Estimated by a model fitted to DFT

[surrogate HSE06] hafnium(IV) oxide (space group Pca2_1), N_O-Be_i complex: binding energy E_b for neutral defects (energy cost of separating the pair) = 2.49 eV
[ML-predicted HSE06] sapphire (aluminum(III) oxide), V_Al-O_i complex (remark: shallow levels aren't counted): (+1/+2) charge transition level above the VBM = 0.71 eV